Machine-learning estimates, not calculations

{"formula": "trigonal V6C5(0001)/cubic Al(111) stack", "xc": "ML-estimated r2SCAN+rVV10", "ideal work of separation [J/m^2]": 4.1}
{"formula": "Fd-3m Ge(100) on F-43m GaP(100)", "xc": "ML-estimated r2SCAN+rVV10", "ideal work of separation [J/m^2]": 1.63}
{"formula": "Ru(0001) on CaZrO3(001) (orthorhombic perovskite structure)", "xc": "ML-estimated r2SCAN+rVV10", "remark": "this method failed a lab check: a work of adhesion's change between two substrates", "ideal work of separation [J/m^2]": 1.72}
{"formula": "Fd-3m YRh2(100) on Pnma CaTiO3(010)", "xc": "ML-estimated r2SCAN+rVV10", "remark": "this method failed a lab check: work of separation", "ideal work of separation [J/m^2]": 2.21}
{"formula": "C2/m Ni3Sn4(100) on C2/c LiTa3O8(110)", "xc": "ML-estimated r2SCAN+rVV10", "remark": "this method failed a lab check: work of separation", "ideal work of separation [J/m^2]": 0.79}
{"formula": "P4/mmm Ba2Nb5O9(001) on I4/mmm In(001)", "xc": "ML-estimated r2SCAN+rVV10", "ideal work of separation [J/m^2]": 0.91}
{"formula": "hexagonal Lu(10-10)/cubic TbMg(100) stack", "xc": "ML-estimated r2SCAN+rVV10", "ideal work of separation [J/m^2]": 2.3}
{"formula": "orthorhombic PtGe(001)/rhombohedral CdCN2(11-20) stack", "xc": "ML-estimated r2SCAN+rVV10", "remark": "this method failed a lab check: work of separation", "ideal work of separation [J/m^2]": 1.07}
{"formula": "tetragonal FePt(001)/cubic TmIn3(110) stack", "xc": "ML-estimated r2SCAN+rVV10", "ideal work of separation [J/m^2]": 2.97}
{"formula": "Imm2 Cu2GeTe3(101) on P63/mmc Tc(0001)", "xc": "ML-estimated r2SCAN+rVV10", "ideal work of separation [J/m^2]": 2.42}
{"formula": "P-3m1 MgBr2(0001) on R-3 CrGeTe3(0001)", "xc": "ML-estimated r2SCAN+rVV10", "ideal work of separation [J/m^2]": 0.23}
{"formula": "Im-3m K(111) on I4/mmm In(101)", "xc": "ML-estimated r2SCAN+rVV10", "ideal work of separation [J/m^2]": 0.75}
{"formula": "Pbcn Mo2C(111) on P42/mnm TaO2(110)", "xc": "ML-estimated r2SCAN+rVV10", "ideal work of separation [J/m^2]": 2.38}
{"formula": "cubic Sc3InN(100)/cubic YPo(100) stack", "xc": "ML-estimated r2SCAN+rVV10", "ideal work of separation [J/m^2]": 1.54}
{"formula": "tetragonal Zr2Ni(110)/hexagonal Pt2Si3(0001) stack", "xc": "ML-estimated r2SCAN+rVV10", "ideal work of separation [J/m^2]": 4.03}
{"formula": "cubic LaPd3(111)/cubic YB6(111) stack", "xc": "ML-estimated r2SCAN+rVV10", "ideal work of separation [J/m^2]": 3.03}
{"formula": "hexagonal Er(0001)/hexagonal GaN(10-10) stack", "xc": "ML-estimated r2SCAN+rVV10", "remark": "this method failed a lab check: work of separation", "ideal work of separation [J/m^2]": 3.27}
{"formula": "cubic HfW2(111)/hexagonal MoS2(0001) stack", "xc": "ML-estimated r2SCAN+rVV10", "remark": "this method failed a lab check: work of separation", "ideal work of separation [J/m^2]": 2.56}
{"formula": "Cmce Ga(100) on P-3m1 SrMg2As2(0001)", "xc": "ML-estimated r2SCAN+rVV10", "remark": "this method failed a lab check: work of separation", "ideal work of separation [J/m^2]": 1}
{"formula": "tetragonal Ba3SiO5(110)/orthorhombic MgGeN2(010) stack", "xc": "ML-estimated r2SCAN+rVV10", "ideal work of separation [J/m^2]": 1.66}
{"formula": "P63/mmc Ru(0001) on P21/m ZrTe3(001)", "xc": "ML-estimated r2SCAN+rVV10", "ideal work of separation [J/m^2]": 1.88}
{"formula": "Pt(111) on a TiB(101) (FeB type) substrate", "xc": "ML-estimated r2SCAN+rVV10", "remark": "this method has passed no lab check, and failed one on pairs that react", "ideal work of separation [J/m^2]": 4.55}
{"formula": "cubic La2Zr2O7(110)/orthorhombic GeSe(001) stack", "xc": "ML-estimated r2SCAN+rVV10", "ideal work of separation [J/m^2]": 0.62}
{"formula": "I4/mmm TiH2(101) on Fd-3m YRh2(111)", "xc": "ML-estimated r2SCAN+rVV10", "ideal work of separation [J/m^2]": 2.41}
{"formula": "cubic Co2FeAl(110)/tetragonal Mo5Si3(110) stack", "xc": "ML-estimated r2SCAN+rVV10", "ideal work of separation [J/m^2]": 4.14}
{"formula": "tetragonal SrGa4(112)/orthorhombic AuSn4(001) stack", "xc": "ML-estimated r2SCAN+rVV10", "ideal work of separation [J/m^2]": 1.12}
{"formula": "orthorhombic NiSb2(010)/cubic VRh3(110) stack", "xc": "ML-estimated r2SCAN+rVV10", "ideal work of separation [J/m^2]": 4.03}
{"formula": "orthorhombic ScSi(001)/cubic V(110) stack", "xc": "ML-estimated r2SCAN+rVV10", "ideal work of separation [J/m^2]": 3.51}
{"formula": "Rh(111) on a TaN-terminated TaN(11−21) (ε-TaN structure) substrate", "xc": "ML-estimated r2SCAN+rVV10", "remark": "this method has passed no lab check, and failed one on pairs that react", "ideal work of separation [J/m^2]": 4.08}
{"formula": "hexagonal PdTe(10-10)/cubic LaPd3(100) stack", "xc": "ML-estimated r2SCAN+rVV10", "ideal work of separation [J/m^2]": 1.98}
{"formula": "cubic HoMg(100)/tetragonal TiAl3(101) stack", "xc": "ML-estimated r2SCAN+rVV10", "ideal work of separation [J/m^2]": 2.84}
{"formula": "P63/mmc Ru2B3(10-10) on Cmcm BaPdS2(110)", "xc": "ML-estimated r2SCAN+rVV10", "remark": "this method failed a lab check: work of separation", "ideal work of separation [J/m^2]": 1.4}